ML estimates for materials that may not exist (not first-principles results):

Crystal; Theory; Remark; Predicted E_Tauc [eV]
melt-quenched amorphous 50.3SrO·47.2TiO2·2.6La2O3; ML-r²SCAN with HSE06's shift; "a learned potential made the glass; this method failed a lab check"; 4.7